Estimated by a model fitted to DFT

Calculations on a Cmc2<sub>1</sub> Ca<sub>3</sub>Ti<sub>2</sub>O<sub>7</sub>(100)/I-42m Ag<sub>2</sub>ZnSnS<sub>4</sub>(001) stack with surrogate r2SCAN+rVV10 yield an ideal work of separation (W<sub>sep</sub>) of 0.87 J/m².
With surrogate r2SCAN+rVV10, we obtain for a Fddd TiSi<sub>2</sub>(001)/Fm-3m ThN(111) stack an ideal work of separation (W<sub>sep</sub>) of 3.03 J/m².
Calculations on a Pbam Y<sub>4</sub>C<sub>5</sub>(110)/P-3m1 AgScSe<sub>2</sub>(10-10) stack with surrogate r2SCAN+rVV10 (remark: this method failed a lab check: work of separation) yield an ideal work of separation (W<sub>sep</sub>) of 1.45 J/m².
With surrogate r2SCAN+rVV10, we obtain for a Pm-3m HoTl(110)/Pm-3m SrMg(110) stack an ideal work of separation (W<sub>sep</sub>) of 1.46 J/m².
Calculations on a Fm-3m Pt(111)/P4<sub>2</sub>/mnm GeO<sub>2</sub>(110) stack with surrogate r2SCAN+rVV10 (remark: this method failed a lab check: work of separation) yield an ideal work of separation (W<sub>sep</sub>) of 1.04 J/m².
With surrogate r2SCAN+rVV10, we obtain for a P4/nmm LaCuOS(001)/Pm-3m TlBr(100) stack an ideal work of separation (W<sub>sep</sub>) of 0.73 J/m².
Calculations on P43212 ZnP2(001) on Cmc21 Rb2S3(100) with surrogate r2SCAN+rVV10 yield an ideal work of separation (W<sub>sep</sub>) of 0.53 J/m².
Calculations on P63/mmc Dy(0001) on R-3m KLaTe2(0001) with surrogate r2SCAN+rVV10 (remark: this method failed a lab check: work of separation) yield an ideal work of separation (W<sub>sep</sub>) of 0.62 J/m².
Calculations on a R-3m RbSmS<sub>2</sub>(11-20)/P6<sub>3</sub>/mmc MoTe<sub>2</sub>(0001) stack with surrogate r2SCAN+rVV10 yield an ideal work of separation (W<sub>sep</sub>) of 0.33 J/m².
Calculations on a Cmcm ScGe<sub>2</sub>(010)/Pnma Bi<sub>2</sub>S<sub>3</sub>(100) stack with surrogate r2SCAN+rVV10 (remark: this method failed a lab check: work of separation) yield an ideal work of separation (W<sub>sep</sub>) of 1.49 J/m².
With surrogate r2SCAN+rVV10, we obtain for an I4/m Zr<sub>5</sub>Te<sub>4</sub>(110)/Cmcm YGe<sub>3</sub>(021) stack an ideal work of separation (W<sub>sep</sub>) of 1.1 J/m².
With surrogate r2SCAN+rVV10, we obtain for a Fm-3m ZrB<sub>12</sub>(110)/Fd-3m LiZn(110) stack an ideal work of separation (W<sub>sep</sub>) of 2.95 J/m².